formula & method & free energy of solute segregation to grain boundaries [eV] \\
\hline
Pd host with Sn solute at T = 750 K & ML-DFT (r2SCAN) & -0.23 \\
Ni host with K solute at T = 600 K & ML-DFT (r2SCAN) & -2.01 \\
Ta host with Br solute at T = 550 K & ML-DFT (r2SCAN) & -1.57 \\
Au host with Hg solute at T = 800 K & ML-DFT (r2SCAN) & -0.25 \\
Cu host with Fe solute at T = 400 K & ML-DFT (r2SCAN) & -0.16 \\
Ni host with Tl solute at T = 900 K & ML-DFT (r2SCAN) & -0.96 \\
Ag host with F solute at T = 650 K & ML-DFT (r2SCAN) & -0.61 \\
Ni host with H solute at T = 400 K & ML-DFT (r2SCAN) & -0.32 \\
Cu host with Mg solute at T = 400 K & ML-DFT (r2SCAN) & -0.50 \\
Tc dissolved in Co (hcp) at 700 K & ML-DFT (r2SCAN) & -0.22 \\
Cu host with In solute at T = 450 K & ML-DFT (r2SCAN) & -0.57 \\
Ag host with In solute at T = 900 K & ML-DFT (r2SCAN) & -0.11 \\